SrGeN2 (space group P21/c)'s room-temperature ML-estimated band gap is 3.7 eV.